# Values estimated by a neural network for possibly hypothetical materials

La₆Mg₅Bi intermetallic (Cmmm) by ML-DFT (r2SCAN) -> daylight through a 10 nm film 26 %
CuNO₅ (P4/n), (001) slab by ML-r2SCAN+rVV10 -> filled surface states above valence top 0.14 eV
Zn6ZrS8 (Fm-3m) by ML-r2SCAN with spin–orbit coupling -> r2SCAN gap with the coupling 1.0 eV
Zr₅Mn₄Au intermetallic (P4/mmm) by ML-DFT (r2SCAN) (remark: probably metallic, and in good metals electrons carry most of the heat) -> minimum lattice thermal conductivity 0.70 W/(m K)